{"formula": "ScWN3", "sg": "C2/m", "xc": "ML-r2SCAN shifted to the HSE06 gap", "long-wavelength birefringence": 0.240}